Estimates for ideal, clean interfaces

Formula	Functional	Remark	Work of separation [J/m²]
C2/m Nb2Se(001) on R3m InSe(0001)	ML-r2SCAN+rVV10	this method failed a lab check: work of separation	0.45
ZrRh3(100)/W2B(001) interface	ML-r2SCAN+rVV10	-	6.5
NbO(100)/Na2HgO2(001) interface	ML-r2SCAN+rVV10	this method failed a lab check: work of separation	3.63
ZrB2(10-11)/CdCN2(01-12) interface	ML-r2SCAN+rVV10	this method failed a lab check: work of separation	1.56
NiMnSb(111)/CuAl(001) interface	ML-r2SCAN+rVV10	-	2.9
La2GeI2(0001)/Sc2O2S(0001) interface	ML-r2SCAN+rVV10	-	0.2
InPO4(011)/MgTi2O5(110) interface	ML-r2SCAN+rVV10	-	1.19
Ti3Se4(10-10)/AlSb(110) interface	ML-r2SCAN+rVV10	this method failed a lab check: work of separation	0.8
Fm-3m InTe(100) on Fd-3m Gd2Ti2O7(100)	ML-r2SCAN+rVV10	this method failed a lab check: work of separation	0.53
V(110) on Ti2N(101) (anti-rutile structure)	ML-r2SCAN+rVV10	this method has passed no lab check, and failed one on pairs that react	3.98
P21/c MoO2(010) on Pm-3m ZrRh3(111)	ML-r2SCAN+rVV10	-	2.81
Im-3m W(110) on Im-3m Cr(110)	ML-r2SCAN+rVV10	-	4.6
I4/mcm Mo5Si3(100) on P4/nmm BaHCl(001)	ML-r2SCAN+rVV10	this method failed a lab check: work of separation	0.77
BiGaO3(001)/ZnSnF6(01-12) interface	ML-r2SCAN+rVV10	-	1.42
fcc Co(100)/LaOS(111) interface	ML-r2SCAN+rVV10	this method failed a lab check: work of separation	1.22
Mg2Ge(110)/ZnGeP2(110) interface	ML-r2SCAN+rVV10	-	1.47